Predictions of a model fitted to DFT for real and hypothetical materials (not calculations):

Crystal  Space group  Functional  Result
Hf4U3Ta3N7  P4/mmm  ML-r2SCAN  plasmonic quality −ε1/ε2 at 633 nm 0.19
V5Ni6Sn6  Cm  ML-r2SCAN  elastic constant (C66) 64.2 GPa
Ba3ZrO5  P-4n2  ML-r²SCAN shifted to the HSE06 gap  birefringence at 589 nm 0.0143
Sr2VN3  Cmc2_1  ML-r2SCAN  Debye temperature 374 K
GaCrIr2B2  P-62m  ML-r2SCAN  spin polarisation of current 3 %
Sr2Hf3Te8  C2/m  ML-r²SCAN+rVV10  electron density of states mass 1.27 m_e
BiRuZn  Imma  ML-r2SCAN  mean interband ε2 from 800 to 2500 nm 27.8
HfZrCSe  P63mc  ML-r2SCAN  highest plasma frequency 3.41 eV